Learned estimates of DFT results (not first-principles results).

We ran ML-r²SCAN on Rh and Mo on each other's sites in Mo5RhP (space group P4/mmm) (charge: 0) and found that its energy to exchange two nearby atoms is 0.58 eV.
We ran ML-r²SCAN on Al and Ta on each other's sites in Co2TaAl (space group Fm-3m) (charge: 0) and found that its energy to exchange two nearby atoms is 1.86 eV.
We ran ML-r²SCAN on the Ir–Sn antisite pair in Ta3SnIr (space group I41/acd, No. 142) (charge: 0) and found that its energy to exchange two nearby atoms is 1.59 eV.
When Cu and Ni on each other's sites in Ca2CuNi2P3 (space group P63/mmc) (charge: 0) is calculated with ML-r²SCAN, the energy to exchange two nearby atoms is 0.20 eV.